Estimated by a model fitted to DFT

| formula | functional | remark | work of separation [J m⁻²] |
|---|---|---|---|
| Sr(001) on LiYF4(112) (scheelite structure) | ML-estimated r2SCAN+rVV10 | this method failed a lab check: a work of adhesion's change between two substrates | 0.46 |
| LaSe(100) (Fm3̄m) on NbGe₂(0001) (P6₂22) | ML-estimated r2SCAN+rVV10 | - | 1.97 |
| Y₂C(101̄4) (R3̄m) on TaP(001) (I4₁md) | ML-estimated r2SCAN+rVV10 | - | 3.32 |
| Fm-3m GdSb(100) on R-3m BaGeF6(10-10) | ML-estimated r2SCAN+rVV10 | this method failed a lab check: work of separation | 0.66 |
| Sc₂O₂S(0001) (P6₃/mmc) on MgPSe₃(0001) (R3̄) | ML-estimated r2SCAN+rVV10 | - | 0.42 |
| I4/mmm WSi2(101) on C2/c Lu2SiO5(20-1) | ML-estimated r2SCAN+rVV10 | this method failed a lab check: work of separation | 1.39 |
| Cu₂ZnGeTe₄(001) (I4̄) on MgGeP₂(001) (I4̄2d) | ML-estimated r2SCAN+rVV10 | - | 1.12 |
| P-31m CdAs2O6(10-10) on P4/mbm RbAlF4(001) | ML-estimated r2SCAN+rVV10 | - | 0.41 |
| TaSb₂(201̄) (C2/m) on BaSiO₃(001) (P2₁2₁2₁) | ML-estimated r2SCAN+rVV10 | this method failed a lab check: work of separation | 0.4 |
| Ti₆Ge₅(110) (Ibam) on AgCoO₂(0001) (P6₃/mmc) | ML-estimated r2SCAN+rVV10 | this method failed a lab check: work of separation | 2.64 |
| Ti(101̄1) (P6₃/mmc) on Ti₂O(011̄1) (P3̄m1) | ML-estimated r2SCAN+rVV10 | - | 4.29 |
| Zr₅Al₃C(101̄0) (P6₃/mcm) on CuAu₃(110) (Pm3̄m) | ML-estimated r2SCAN+rVV10 | - | 3.51 |